Estimates for ideal, clean interfaces

Compound & Theory & Remark & Ideal work of separation [J/m²] \\
\hline
Ca (001)/polar orthorhombic hafnia-structured ZrO₂ (110) & ML-predicted r²SCAN+rVV10 & this method failed a lab check: a work of adhesion's change between two substrates & 1.67 \\
Pnnm RuAs₂ (101)/R-3m KLaS₂ (10-14) junction & ML-predicted r²SCAN+rVV10 & - & 0.82 \\